Properties predicted by machine learning for materials that may not exist.

Within ML-r2SCAN meta-GGA, orthorhombic Bi5AsO4 (Immm, #71) is found to have a reflectance (550 nm) of 42 %.
Within ML-r2SCAN meta-GGA, cubic Lu6Ti4Ag4Ge2C3 (I-43m, #217) is found to have a reflectance (550 nm) of 47 %.
Within ML-r2SCAN meta-GGA, Zr14NiSn (P-6m2) is found to have a reflectance (550 nm) of 58 %.
Y5Si2B8 (P4/mbm) was studied in ML-r2SCAN meta-GGA, where its reflectance (550 nm) equals 43 %.
Within ML-r2SCAN meta-GGA, cubic Mn3GaB (Pm-3m, #221) is found to have a reflectance (550 nm) of 48 %.
Within ML-r2SCAN meta-GGA, tetragonal La2Pd3SiSn4 (P-4m2, #115) is found to have a reflectance (550 nm) of 53 %.
Within ML-r2SCAN meta-GGA, orthorhombic Be4AgB12Ir12Rh3 (Amm2, #38) is found to have a reflectance (550 nm) of 47 %.
ZrMgGa (P63/mmc) was studied in ML-r2SCAN meta-GGA, where its reflectance (550 nm) equals 47 %.
monoclinic Ta5Mn (C2/m, #12) was studied in ML-r2SCAN meta-GGA, where its reflectance (550 nm) equals 56 %.
hexagonal Au2InCu2 (P6_3/mmc, #194) was studied in ML-r2SCAN+rVV10, where its reflectance (550 nm) equals 63 %.
Within ML-r2SCAN meta-GGA, Y5IrZn4 (P4/mmm) is found to have a reflectance (550 nm) of 47 %.
La3MnBi2 (P-1) was studied in ML-r2SCAN meta-GGA, where its reflectance (550 nm) equals 41 %.
Within ML-r2SCAN meta-GGA, Cu7In (Fm-3m) is found to have a reflectance (550 nm) of 65 %.
monoclinic Cs3Rb3Li4Ag4I18 (P2_1/m, #11) was studied in ML-r2SCAN+rVV10, where its reflectance (550 nm) equals 6 %.
Within ML-r2SCAN meta-GGA, V3Sb4Te2O18 (P321) is found to have a reflectance (550 nm) of 17 %.